Machine-learning estimates, not calculations

cubic CeO2 (110) covered by cubic BaTe (100); ML-estimated r2SCAN+rVV10; interface separation energy 0.6 J/m2
trigonal Ag2F (01-11) covered by cubic LaSe (100); ML-estimated r2SCAN+rVV10; interface separation energy 2.2 J/m2
scheelite CaWO4 (101) covered by rhombohedral LaCuO2 (01-12); ML-estimated r2SCAN+rVV10; interface separation energy 1 J/m2
antifluorite K2Te (110) covered by hexagonal GaN (11-20); ML-estimated r2SCAN+rVV10; interface separation energy 0.5 J/m2
Fm-3m HgPo(100) on Fd-3m LiGa(110); ML-estimated r2SCAN+rVV10; interface separation energy 1.4 J/m2
tetragonal AlInAs2 (001) [zincblende (100)] covered by cubic CaSe (100); ML-estimated r2SCAN+rVV10; interface separation energy 0.8 J/m2
Pm-3m SmRh(110) on F-43m TiNiSn(110); ML-estimated r2SCAN+rVV10 (remark: this method failed a lab check: work of separation); interface separation energy 3 J/m2
D03 Fe3Al (100) covered by tetragonal Mo2B (211); ML-estimated r2SCAN+rVV10; interface separation energy 4.7 J/m2